Machine-learning estimates, not calculations

film of Cu3Au(111) on TiSi2(010) (C54 type)
functional: ML-estimated r2SCAN+rVV10
remark: this method has passed no lab check, and failed one on pairs that react
interfacial work of separation: 3.02 J/m²

film of Hf2Si(001) on SiO2(100) (P4_12_12)
functional: ML-estimated r2SCAN+rVV10
remark: this method failed a lab check: work of separation
interfacial work of separation: 3.09 J/m²

film of Sn(100) on X1 oxyorthosilicate-type La2SiO5(100)
functional: ML-estimated r2SCAN+rVV10
remark: this method failed a lab check: a work of adhesion's change between two substrates
interfacial work of separation: 0.67 J/m²

P4/mmm PdHg(111) on P21/c XeF3(11-1)
functional: ML-estimated r2SCAN+rVV10
remark: this method failed a lab check: work of separation
interfacial work of separation: 2.1 J/m²

film of CoAl(110) on monoclinic tungsten trioxide-type WO3(−101)
functional: ML-estimated r2SCAN+rVV10
remark: this method failed a lab check: a work of adhesion's change between two substrates
interfacial work of separation: 1.13 J/m²

Pnma Ir2Si(100) on Fd-3m Ge(100)
functional: ML-estimated r2SCAN+rVV10
remark: this method failed a lab check: work of separation
interfacial work of separation: 4.09 J/m²

film of WC(11-20) on Hf(10-11)
functional: ML-estimated r2SCAN+rVV10
interfacial work of separation: 5 J/m²

film of YPo(100) on CuAl2(101)
functional: ML-estimated r2SCAN+rVV10
interfacial work of separation: 1.4 J/m²

film of Ta5Si3(101) on Tm(10-10)
functional: ML-estimated r2SCAN+rVV10
interfacial work of separation: 3.48 J/m²

P63/mmc Nb2GaC(0001) on Fm-3m Au(110)
functional: ML-estimated r2SCAN+rVV10
interfacial work of separation: 3.89 J/m²

Fm-3m Co(110) on Fm-3m Ca(110)
functional: ML-estimated r2SCAN+rVV10
interfacial work of separation: 2.68 J/m²

film of Ti3B4(001) on Mo2GaC(10-10)
functional: ML-estimated r2SCAN+rVV10
interfacial work of separation: 4 J/m²